# ML estimates (not calculations)

Cu2S7W [P2_1] | ML-r2SCAN | shear modulus: 9.5 GPa
Hf5O13Sc2 [P-1] | ML-r2SCAN | shear modulus: 95 GPa
Hf7Cr [Cmmm] | ML-r2SCAN | shear modulus: 52 GPa
AlAuBaLaPt2 [Amm2] | ML-r2SCAN | shear modulus: 21.2 GPa
Ni8GaSi2 [C2/m] | ML-r2SCAN | shear modulus: 63 GPa
N4Ta3V [Pm-3m] | ML-PBEsol | shear modulus: 169 GPa
GeS7Sb4 [P-3m1] | ML-r2SCAN+rVV10 | shear modulus: 24.3 GPa
Mo2TcW [Fm-3m] | ML-r2SCAN | shear modulus: 131 GPa
Mo5O14Tl3 [R-3m] | ML-r2SCAN+U | shear modulus: 58 GPa
MoNb4W3 [Pmmm] | ML-r2SCAN | shear modulus: 76 GPa
Nb2PdRh5 [Amm2] | ML-r2SCAN | shear modulus: 127 GPa
La6NiRh2 [P21/c] | ML-r2SCAN | shear modulus: 12.3 GPa
Al3Ni12Sb [P4/mmm] | ML-r2SCAN | shear modulus: 99 GPa
Hf4MgN5 [I4/m] | ML-PBEsol | shear modulus: 184 GPa
Hf8N15Tl5Y12 [Cc] | ML-r2SCAN | shear modulus: 84 GPa
Br6Ni2Sn [R3m] | ML-r2SCAN+rVV10 | shear modulus: 10.6 GPa